A fitted model's guesses for possibly hypothetical materials (not simulated directly)

Task: estimate the ML-r2SCAN+rVV10 with HSE06 band edges result for I on Ra's site in RaSr2PbTe4 in Pmmm (remark: further charges may be stable).
Answer: (0/1+) CTL above the VBM 1.05 eV